Throughout this document, values are a machine-learned model's estimates of what the named functional would produce, not calculations or measurements. Some random noise has been added.

Property: work of separation after relaxation; system: an interface holding S at a coverage of 0.89 ML between Pb(001) and TaSi2(10-11) (C40 structure) (remark: this method has passed no lab check, and failed one on pairs that react); surrogate r2SCAN+rVV10 value: about 0.5 J/m2.
For LiF(001) (rock salt structure) covered first with N at an areal density of 7.0 nm^-2 and then with Sn(100) (remark: not checked against measurements), surrogate r2SCAN gives the work of separation (relaxed, with the impurity staying on whichever surface gives the lower energy) as 0.25 J/m2.
Our surrogate r2SCAN+rVV10 estimate of the relaxed film-substrate work of separation for Al(001) bonded to molybdenum disilicide-type MoSi2(001) with 5.4 atoms/nm² of S in between (remark: this method has passed no lab check, and failed one on pairs that react) is 0.9 J/m2.
The value we adopt for the surrogate r2SCAN impurity-modified work of separation of the Re(0001)/rutile-type TiO2(101) interface with 0.60 ML of Al (remark: not checked against measurements) is 1.78 J/m².
What does surrogate r2SCAN+rVV10 give for the relaxed adhesion energy (work per area to split the interface, minimized over which surface keeps the impurity) of the Rh(001)/La2SiO5(-101) (X1 oxyorthosilicate structure) stack with Ti at a coverage of 0.55 ML between the layers (remark: this method failed a lab check: a work of adhesion's change between two substrates)? about 1.8 J/m2.
The surrogate r2SCAN relaxed film-substrate work of separation for Tl(0001) in contact with FeSi-type CoSi(001) across an interface containing O impurities at 1.1e15 cm⁻² (remark: not checked against measurements) is 1.0 J/m2.
The work of separation after relaxation for Cr(110) on rock salt-type TaC(110) with C impurities at 4.8e14 cm⁻² where the two meet (remark: not checked against measurements), according to surrogate r2SCAN, is 4.48 J/m².
The relaxed work of separation for the Li(110)/wurtzite-type ZnO(10-10) interface with an amount of H equivalent to 0.42 ML (remark: not checked against measurements), according to surrogate r2SCAN, is about 1.79 J/m2.
At the surrogate r2SCAN level, the separation energy per unit area (after relaxation, impurity kept on the side that minimizes the energy) for Cu3Au(111) in contact with VB(101) (CrB structure) across an interface containing an amount of C equivalent to 1/4 ML (remark: not checked against measurements) is about 2.01 J/m2.
Our surrogate r2SCAN estimate of the relaxed separation energy per unit area for NiAl(110) on Y-ended aluminium diboride-type YB2(0001) with a sheet density of 9.6e14 F atoms per cm² where the two meet (remark: not checked against measurements) is 0.2 J/m2.
System: Cr(110) on rock salt-type NbN(110) with O at 7.3 atoms per nm² between them (remark: this method has passed no lab check, and failed one on pairs that react); functional: surrogate r2SCAN+rVV10; relaxed work of adhesion: 2.2 J/m².
We report the surrogate r2SCAN work of separation after relaxation for Si2N2O(010) (sinoite structure) covered first with 9.3e14 atoms/cm² of N and then with Ag(111) (remark: not checked against measurements) as 0.2 J/m2.
With the surrogate r2SCAN+rVV10 functional, the relaxed work of adhesion for a layer of Au(001) on a substrate of ZrSiO4(101) (zircon structure) with Zr impurities at 6.8e14 cm⁻² sandwiched between them (remark: this method failed a lab check: a work of adhesion's change between two substrates) works out to about 2.3 J/m².
Based on surrogate r2SCAN, the relaxed interfacial work of separation for the interface between CuZn(110) and A-type sesquioxide-type La2O3(0001) containing 1/4 ML of B (remark: not checked against measurements) is estimated at 1.1 J/m2.
We consider the Cu(001)/valentinite-type Sb2O3(100) interface after the addition of an amount of C equivalent to 0.57 ML (remark: not checked against measurements), for which the surrogate r2SCAN work of separation is 0.0 J/m².
